Surrogate-model predictions

HfO2 in Pca21, 1NN complex of one Se atom in place of a host O atom with Sr on the Hf sublattice; ML-predicted HSE06; binding energy (attraction positive) for Se_O(-1) + Sr_Hf(-2) → Se_O–Sr_Hf(-3): 0.22 eV
4H-SiC, 1NN complex of the Zn_C substitutional defect with S substituting for Si; ML-estimated HSE06; energy gain upon S_Si(0) + Zn_C(-2) → S_Si–Zn_C(-2): 1.66 eV